TaVF6 (R-3m), at 300 K; ML-r²SCAN+U; isotopically pure lattice thermal conductivity: 3 W/(m K)
Sr3GaN3 (#176), substitutional La impurity at the Sr site; ML-r²SCAN with HSE06 band edges (remark: further charges may be stable); transition level above valence band (+1/0): 1.4 eV
cadmium(0001) on a Sr-terminated orthorhombic perovskite-type strontium stannate (010) substrate; ML-r²SCAN+rVV10 with HSE06 band edges; electron barrier: 0.6 eV
tetragonal tin(IV) fluoride (001) with a cubic boron phosphide (110) overlayer; ML-r²SCAN+rVV10 with HSE06 band edges; valence offset (film less substrate): 4.5 eV
Ni3Te4O10F2 (C2/m); ML-DFT-HSE06; estimated band gap: 4.4 eV
amorphous Si76Sr24 oxide; an ML model of a learned potential; density: 2.8 g/cm³
LuMn3Pt2O11(012) (#19); ML-r²SCAN+U; surface energy: 1.4 J/m2
CsNa2FeSe3 (#64); ML-DFT-HSE06; estimated band gap: 2.4 eV
PbZrO3 (#38); ML-DFT-r2SCAN; static dielectric constant: 72
Ca4V2O9 (P63/m); ML-DFT-r2SCAN; estimated band gap: 3.2 eV
Pt3Cd(111) (#65); ML-DFT-r2SCAN; adsorption energy of H by r2SCAN: -0.7 eV
I4/mmm TiGa3(001) on Pm-3m BaSnO3(100); ML-r²SCAN+rVV10 (remark: this method failed a lab check); work of separation: 2.4 J/m²
ZrC (Cmcm), (131) surface; ML-DFT-r2SCAN; surface energy: 2.3 J/m2
Eu2Ga8Fe3Pd(01-12) (#156); ML-DFT-r2SCAN; surface energy: 1.1 J/m2
Si0.42Al0.31Y0.27O1.71 glass; ML-DFT-r2SCAN (remark: a learned potential made the glass); static dielectric constant: 9
crystalline Zr3HfN4 electrode on a-HfSiO4; ML-DFT-r2SCAN (remark: a learned potential made the glass); unrelaxed work of separation: 1.3 J/m²
NaLa2MoO6(10-2) (#14), from the bulk band edges; ML-DFT-r2SCAN; ionization energy: 3.2 eV
Ca2MgFeMn4O12 (#5); ML-DFT-HSE06; electronic permittivity: 4.7
Zn0.86Si0.14O1.14 glass; ML-r²SCAN+rVV10 (remark: a learned potential made the glass); density: 5.0 g/cm³
CaNd4Os5Si15(110) (#79); ML-DFT-r2SCAN; work function: 3.9 eV
monolayer MoSi2N4 on Co(10-10); ML-r²SCAN+rVV10 with HSE06 band edges (remark: this method failed a lab check); electron barrier: 0.0 eV
CuNiAs5Ir9 (P4mm); ML-DFT-r2SCAN; shear modulus: 84 GPa
AlBaHfYOxNy glass (Al:Ba:Hf:Y = 48:22:18:12, O:N = 87:13); ML-r²SCAN+rVV10 (remark: a learned potential made the glass); density: 5.2 g/cm³
Mg4AlInSi4(001) (#81); ML-DFT-r2SCAN; surface energy: 0.7 J/m2